Machine-learning estimates, not calculations

Compound, Space group, Case, Method, Remark, Result
bulk 2H-tungsten disulfide, -, "bromine interstitial migration, q = -1", estimated r2SCAN, -, migration barrier 1.07 eV
beta-silicon nitride, -, complex of a missing silicon atom and silicon-site tin, surrogate HSE06, -, "pair binding energy (neutral pair from neutral constituents, energy cost of separating the pair) 0.92 eV"
baddeleyite (zirconium dioxide), -, complex of zirconium-site lithium and zirconium-site barium, estimated HSE06, shallow levels aren't counted, (0/-) acceptor level below the conduction band 4.21 eV
rhombohedral LAO, -, "nickel interstitial migration, q = +3", ML-r2SCAN, -, migration barrier 2.73 eV
monoclinic gallium(III) oxide, -, complex of oxygen-site tellurium and oxygen-site nitrogen, ML-predicted HSE06, shallow levels aren't counted, (5+/4+) transition level below the conduction band 3.66 eV
zinc-blende GaP, F-43m, Mo on Ga's site next to O on P's site, ML-predicted HSE06, -, "pair binding energy (Mo_Ga⁺ + O_P⁺ -> (Mo_Ga–O_P)²⁺, energy cost of separating the pair) 0.21 eV"
CdTe, F-43m, "Cl migration by the interstitial mechanism, zinc-blende, charge +3", estimated r2SCAN, -, migration barrier 0.92 eV
gallium arsenide (GaAs), -, complex of arsenic-site oxygen and gallium-site lutetium, ML-HSE06, -, "pair binding energy (Lu_Ga⁰ + O_As⁻ -> (Lu_Ga–O_As)⁻, energy cost of separating the pair) 1.06 eV"
gallium nitride (GaN), -, complex of an interstitial chromium atom and gallium-site silicon, ML-predicted HSE06, shallow levels aren't counted, (4+/3+) transition level above the valence band 0.12 eV
monoclinic hafnia, -, complex of hafnium-site calcium and hafnium-site silver, estimated HSE06, -, "pair binding energy (Ag_Hf³⁻ + Ca_Hf²⁻ -> (Ag_Hf–Ca_Hf)⁵⁻, energy cost of separating the pair) -1.03 eV"
silicon (Si), -, complex of a substitutional fluorine dopant and a substitutional boron dopant, ML-HSE06, shallow levels aren't counted, (+/0) donor level above the valence band 0.75 eV
rock salt titanium carbide, -, diffusion of titanium-site rhenium via titanium vacancies, estimated r2SCAN, -, migration barrier 5.1 eV
h-boron nitride, P6₃/mmc, complex of boron-site tin and boron-site aluminum, ML-predicted HSE06, -, "pair binding energy (Al_B⁰ + Sn_B⁻ -> (Al_B–Sn_B)⁻, energy cost of separating the pair) 0.57 eV"
bixbyite yttria, -, "boron interstitial migration, q = +3", estimated r2SCAN, -, migration barrier 2.04 eV
sapphire (aluminum oxide), -, complex of an interstitial lithium atom and oxygen-site sulfur, estimated HSE06, shallow levels aren't counted, (3+/2+) triple donor level above the valence band 1.31 eV
aluminum nitride (AlN), -, complex of aluminum-site arsenic and aluminum-site arsenic, surrogate HSE06, -, "pair binding energy (neutral pair from neutral constituents, energy cost of separating the pair) 0.69 eV"
C, Fd-3m, interstitial H next to interstitial N, ML-predicted HSE06, shallow levels aren't counted, (0/-) acceptor level below the conduction band 0.63 eV
disilicon dinitride oxide (Si₂N₂O), Cmc2₁, complex of a missing nitrogen atom and nitrogen-site chlorine, ML-predicted HSE06, -, "pair binding energy (neutral pair from neutral constituents, energy cost of separating the pair) 1.99 eV"
4H-silicon carbide, -, "diffusion of carbon-site zirconium via carbon vacancies, q = -2", ML-HSE06, -, migration barrier 4.38 eV
sphalerite (zinc sulphide), -, complex of an interstitial sodium atom and zinc-site sodium, estimated HSE06, -, "pair binding energy (neutral pair from neutral constituents, energy cost of separating the pair) 4.03 eV"
alpha-quartz SiO2, P3221, B on Si's site next to Hf on Si's site, ML-predicted HSE06, shallow levels aren't counted, (+/0) donor level above the valence band 0.33 eV
Cu2O, Pn-3m, B on Cu's site next to Sr on Cu's site, ML-HSE06, -, "pair binding energy (B_Cu⁰ + Sr_Cu⁺ -> (B_Cu–Sr_Cu)⁺, energy cost of separating the pair) 0.64 eV"
2H-tungsten diselenide, -, complex of a native selenium interstitial and tungsten-site zinc, ML-estimated HSE06, shallow levels aren't counted, (-/2-) double acceptor level below the conduction band 0.64 eV
zinc oxide (ZnO), -, complex of an interstitial copper atom and oxygen-site nitrogen, ML-HSE06, -, "pair binding energy (EF at midgap, energy cost of separating the pair) 0.97 eV"